{"compound": "Y2NpInN", "space_group": "Pm", "method": "ML-r2SCAN", "interband contribution to ε_2 at 2 eV": 19}
{"compound": "Pa3PtN", "space_group": "Cmcm", "method": "ML-r2SCAN", "interband contribution to ε_2 at 2 eV": 24}
{"compound": "La6YMg7Ru8", "space_group": "Immm", "method": "ML-r2SCAN", "interband contribution to ε_2 at 2 eV": 23}
{"compound": "HfScPt3", "space_group": "Cmcm", "method": "ML-r2SCAN", "interband contribution to ε_2 at 2 eV": 15}
{"compound": "Rb5PbZn4", "space_group": "Ibam", "method": "ML-r2SCAN", "interband contribution to ε_2 at 2 eV": 8}
{"compound": "Cu9Au2In", "space_group": "P4/mmm", "method": "ML-r2SCAN", "interband contribution to ε_2 at 2 eV": 5.5}
{"compound": "Mg3ZrPt4", "space_group": "P4/mmm", "method": "ML-r2SCAN", "interband contribution to ε_2 at 2 eV": 16}
{"compound": "Mg2Pd9Al", "space_group": "P4/mmm", "method": "ML-r2SCAN", "interband contribution to ε_2 at 2 eV": 21}
{"compound": "CaLa4Mn3Cu9Sb9", "space_group": "R3m", "method": "ML-r2SCAN", "interband contribution to ε_2 at 2 eV": 20}
{"compound": "Sc6PdSb2", "space_group": "P-62m", "method": "ML-r2SCAN", "interband contribution to ε_2 at 2 eV": 11}
{"compound": "Ca4Cd3Bi8", "space_group": "P-4m2", "method": "ML-r2SCAN+rVV10", "interband contribution to ε_2 at 2 eV": 7}
{"compound": "Ag6Pt5Ga", "space_group": "Cmmm", "method": "ML-r2SCAN", "interband contribution to ε_2 at 2 eV": 15}
{"compound": "AuAg6Zn6", "space_group": "Immm", "method": "ML-r2SCAN", "interband contribution to ε_2 at 2 eV": 17}
{"compound": "RhTe2 (rhodium ditelluride)", "space_group": "Pa-3", "method": "ML-r2SCAN", "interband contribution to ε_2 at 2 eV": 16}
{"compound": "Y3Pt4Sn4", "space_group": "Pmn21", "method": "ML-r2SCAN", "interband contribution to ε_2 at 2 eV": 19}
{"compound": "ScGa2As3", "space_group": "P-1", "method": "ML-r2SCAN", "interband contribution to ε_2 at 2 eV": 12}
{"compound": "Nb8Al8CoPd7", "space_group": "I4mm", "method": "ML-r2SCAN", "interband contribution to ε_2 at 2 eV": 24}
{"compound": "BaNi6Al3Sb", "space_group": "P-6m2", "method": "ML-r2SCAN", "interband contribution to ε_2 at 2 eV": 15}
{"compound": "La2Sc3Al7In2Pd", "space_group": "Cm", "method": "ML-r2SCAN", "interband contribution to ε_2 at 2 eV": 22}
{"compound": "PtAu6Sn", "space_group": "C2/m", "method": "ML-r2SCAN", "interband contribution to ε_2 at 2 eV": 15}
{"compound": "MnGeAsPt", "space_group": "P-6c2", "method": "ML-r2SCAN", "interband contribution to ε_2 at 2 eV": 18}
{"compound": "SrCa2GaPd", "space_group": "P4/mmm", "method": "ML-r2SCAN", "interband contribution to ε_2 at 2 eV": 11}
{"compound": "Ba2Cu7Al12", "space_group": "P-6", "method": "ML-r2SCAN", "interband contribution to ε_2 at 2 eV": 27}
{"compound": "ScRhPdTe", "space_group": "Pmmm", "method": "ML-r2SCAN", "interband contribution to ε_2 at 2 eV": 18}
{"compound": "Sr5Ta4Al6Ni2S2", "space_group": "Cm", "method": "ML-r2SCAN", "interband contribution to ε_2 at 2 eV": 16}
{"compound": "Ti3W4B8", "space_group": "P42mc", "method": "ML-r2SCAN", "interband contribution to ε_2 at 2 eV": 23}
{"compound": "Ba2La2Zn3", "space_group": "R-3m", "method": "ML-r2SCAN", "interband contribution to ε_2 at 2 eV": 15}
{"compound": "Ba2Ca7Ni12", "space_group": "P-6", "method": "ML-r2SCAN", "interband contribution to ε_2 at 2 eV": 15}
{"compound": "Sc2Pd3Mg2", "space_group": "C2/m", "method": "ML-r2SCAN", "interband contribution to ε_2 at 2 eV": 11}
{"compound": "Sn3Ta5O15", "space_group": "Cm", "method": "ML-r2SCAN", "interband contribution to ε_2 at 2 eV": 0.9}
{"compound": "CuDy6S4", "space_group": "Cmcm", "method": "ML-r2SCAN", "interband contribution to ε_2 at 2 eV": 8}
{"compound": "DyPdCd", "space_group": "P-62m", "method": "ML-r2SCAN", "interband contribution to ε_2 at 2 eV": 12}